Values estimated by a neural network for possibly hypothetical materials (not first-principles results).

According to ML-r²SCAN+rVV10 with HSE06 band edges, 1L tin diselenide on a cobalt disilicide (110) electrode (remark: this method failed a lab check) has an electron barrier of 0.29 eV. According to ML-r²SCAN+rVV10 with HSE06 band edges, monolayer MoTe2 on graphite (remark: this method failed a lab check) has an electron barrier of 0.85 eV. At the ML-r²SCAN+rVV10 with HSE06 band edges level, 1L tin monoxide on a nickel disilicide (111) electrode (remark: this method failed a lab check) shows an electron barrier of 1.65 eV. According to ML-r²SCAN+rVV10 with HSE06 band edges, monolayer HfS2 on HfN(100) (remark: this method failed a lab check) has an electron barrier of 0.22 eV. According to ML-r²SCAN+rVV10 with HSE06 band edges, 1L platinum diselenide on an iridium oxide (110) electrode (remark: this method failed a lab check) has an electron barrier of 1.06 eV. According to ML-r²SCAN+rVV10 with HSE06 band edges, 1L palladium diselenide on a silver(110) electrode (remark: this method failed a lab check) has an electron barrier of 0.69 eV. At the ML-r²SCAN+rVV10 with HSE06 band edges level, 1L bismuth telluride on a hafnium(0001) electrode (remark: this method failed a lab check) shows an electron barrier of -0.67 eV. At the ML-r²SCAN+rVV10 with HSE06 band edges level, 1L tin disulfide on a cadmium(0001) electrode (remark: this method failed a lab check) shows an electron barrier of 0.12 eV.